# Surrogate-model predictions for possibly hypothetical materials (not calculations)

Calculations on BiSrBaSbO6 in F-43m, cubic with ML-r²SCAN yield a mean electron mass of 0.36 m_e. Calculations on a Pt6TiCa(311) slab in Fm-3m, cubic with ML-r²SCAN yield a surface energy of 1.78 J/m2. With ML-r²SCAN, we obtain for BeFeSb in F-43m a plasma frequency of 3.41 eV. Calculations on Sr6Ca3Zn8Ga4Ru3 in R3 with ML-r2SCAN+rVV10 yield a bulk modulus of 44.3 GPa. Calculations on Sn5H5CrO4 in P2_1, monoclinic with ML-r2SCAN+rVV10 yield a bulk modulus of 19.0 GPa. With ML-r2SCAN with HSE06 band edges, we obtain for CuS/SiGe(110) (remark: this method failed a lab check) an electron barrier of 0.58 eV. Calculations on the NbAs2(001) [C2/m]/SnO2(110) [P4_2/mnm] contact, fit 3 with ML-r2SCAN+rVV10 with HSE06 band edges (remark: this method failed a lab check) yield an electron barrier of -0.39 eV. Calculations on amorphous Al73Si12Mo8Ge7 oxide with ML-r2SCAN+rVV10 (remark: a learned potential made the glass) yield a Young's modulus of 129 GPa. Calculations on ScSn2/CdTe(110) with ML-r2SCAN with HSE06 band edges (remark: this method failed a lab check) yield an electron barrier of 0.00 eV. With an ML model of a dielectric-dependent hybrid+SOC, we obtain for SrZrO3/PbHfO3 on KTaO3(001) (remark: this method failed a lab check) a hole barrier from the first layer into the second of -1.18 eV. With ML-HSE06+SOC, we obtain for the junction between AlAsP (P fraction 0.0625) and AlAs on a (110) AlSb substrate (remark: this method failed a lab check) an electron barrier from the first layer into the second of 0.06 eV. Calculations on Ga2Al4O9 in P63cm with ML-r2SCAN+rVV10, quasi-harmonic to first order yield a mean linear thermal expansion at 300 K by r2SCAN of 4.9 10⁻⁶/K. Calculations on WInLaO6 in P-31c, trigonal with ML-r²SCAN (remark: without LO-TO splitting) yield a top optical phonon of 778 cm-1. Calculations on Ni5Nb3Sb5 in C2, monoclinic with ML-r²SCAN yield a hole mass of 1.45 m_e. With ML-HSE, we obtain for amorphous Ge49Y34La9Sr8 oxide (remark: a learned potential made the glass) a predicted gap with tail states of 4.94 eV. Calculations on Pd solute in Ir at 750 K with ML-r²SCAN yield a free energy of segregation to grain boundaries of -0.33 eV. Calculations on the AlTi4N3(0001) [P6_3/mmc]/ZnTe(110) [F-43m] contact with ML-r2SCAN+rVV10 with HSE06 band edges (remark: this method failed a lab check) yield an electron barrier of 0.52 eV. Calculations on the Si–Mg antisite pair in magnesium silicon arsenide in R32, rhombohedral (charge: 0) with ML-r²SCAN yield an energy to exchange two nearby atoms of 1.53 eV. With ML-r²SCAN, we obtain for TaTiBiO6 in P-31c, trigonal a bulk modulus of 153 GPa. Calculations on the GaPO4(01−12)–Sb(0001) interface with ML-r2SCAN+rVV10 with HSE06 band edges yield an electron barrier of 2.20 eV. Calculations on amorphous Ge10As10Se73S7 with ML-r2SCAN+rVV10 (remark: a learned potential made the glass) yield a density of 4.09 g/cm³. Calculations on Ta at the As position in Ca3Ge2As4 in P2_1/c, monoclinic with ML-HSE (remark: further charges may be stable) yield a transition level above valence band (0/-1) of 0.75 eV. Calculations on FeGeTeO6 in C2, monoclinic with ML-HSE yield a predicted band gap of 1.60 eV. Calculations on a native In interstitial in silver indium oxide in R-3m, rhombohedral with ML-r2SCAN with HSE06 band edges (remark: further charges may be stable) yield a transition level above valence band (+1/0) of 1.49 eV. Calculations on MnPd3 in P6_322, hexagonal with ML-r²SCAN yield a shear modulus of 50 GPa. With ML-r²SCAN, we obtain for Ga5Co2Fe in I4/mmm, tetragonal a shear modulus of 71 GPa. With ML-r²SCAN, we obtain for Ba4Sb3O10 in C2/m, monoclinic an electronic permittivity of 5.41. With ML-r2SCAN+rVV10, we obtain for Ca(001) on MgWO4(−111) (wolframite structure) (remark: this method failed a lab check) a work of separation of 1.96 J/m². With ML-r²SCAN, we obtain for Ga10Zn8AlTi2 in P4/mmm, tetragonal a plasma frequency of 5.41 eV. With ML-HSE06 with spin-orbit coupling where it matters, averaged at 300 K, over all directions, we obtain for Zn2SiNiSn2P6 in C2, monoclinic (carriers: holes) a mean hole mass in HSE06 of 0.51 mₑ. With ML-r2SCAN+rVV10, we obtain for Y3Sc2Ag6Au9S15 in P3 a mean electron mass of 0.48 m_e. With ML-r2SCANh, we obtain for BNO4 in Pbcm, orthorhombic a static permittivity of 3.83.